Estimated by a model fitted to DFT

ML-predicted HSE06 gives the nearest-neighbour pair of I substituting for O and Ti at a site normally held by Y in bixbyite Y2O3 a complex binding energy for total charge +1 of 1.01 eV.
surrogate HSE06 gives the 1NN complex of an extra O atom between lattice sites with the N_O substitutional defect in alpha-quartz SiO2 (space group P3221) (remark: shallow levels aren't counted) a 0/-1 level below the conduction band minimum of 4 eV.
ML-estimated HSE06 predicts that B on Al's site next to interstitial Cl in θ-Al2O3 has an association energy for B_Al(+1) + Cl_i(+2) → B_Al–Cl_i(+3) of 0.75 eV.
estimated HSE06 gives the Y_Hf-Co_i complex in monoclinic HfO2 (space group P21/c) (remark: shallow levels aren't counted) a (0/-1) level measured from the valence band maximum of 4.3 eV.
ML-predicted HSE06 predicts that Ag on Si's site next to Pt on Si's site in diamond cubic Si (space group Fd-3m) has a binding energy of the +1 complex of 1.46 eV.
ML-r2SCAN gives H on the Si site paired with a Si vacancy in NiSi (orthorhombic) a diffusion barrier of 1.11 eV.
ML-HSE06 predicts that Ti on Si's site next to interstitial Mn in beta-Si3N4 (remark: shallow levels aren't counted) has a +3/+2 level relative to the VBM of 0.21 eV.
ML-HSE06 predicts that the first-neighbour pair formed by a single Sn atom replacing Ga and C at an interstitial site in wurtzite GaN has an energy lowering upon pairing, Sn_Ga(+1) + C_i(0) → Sn_Ga–C_i(+1) of 0 eV.
surrogate r2SCAN gives Sb_Si–V_Si pair in TiSi2 (space group Fddd) (C54) a migration barrier of 1.05 eV.
estimated HSE06 predicts that interstitial Be beside P in place of one Ge atom in hexagonal GeO2 has an energy released by the reaction P_Ge(+1) + Be_i(0) → P_Ge–Be_i(+1) of 1.59 eV.
estimated HSE06 gives C at a site normally held by Sc adjacent to substitutional Zn on the Sc site in bixbyite Sc2O3 (remark: shallow levels aren't counted) a +1/0 level, VBM-referenced of 1.2 eV.
ML-estimated HSE06 gives the Mg_La-Zr_La pair in hexagonal La2O3 (remark: shallow levels aren't counted) a E(+2/0) − E_VBM of 0.74 eV.